# Learned estimates of DFT results for possibly hypothetical materials

crystal & symmetry & method & remark & result \\
\hline
AgTa3O8 (10-2) & P21/c & ML-DFT-r2SCAN & - & IP 6.94 eV \\
In0.8125Al0.125Ga0.0625As/Al0.25Ga0.75As0.375Sb0.625, pseudomorphic on GaSb(001) & - & ML-HSE06 with spin–orbit coupling & this method failed a lab check & E_v(In0.8125Al0.125Ga0.0625As) - E_v(Al0.25Ga0.75As0.375Sb0.625) -0.40 eV \\
a-ZrO2 with a CaCo metal gate & - & ML-DFT-r2SCAN & a learned potential made the glass; this method failed a lab check & metal gate effective work function 3.53 eV \\
Mo3Co2As5 & R-3m & ML-DFT-r2SCAN & - & shear modulus G 103 GPa \\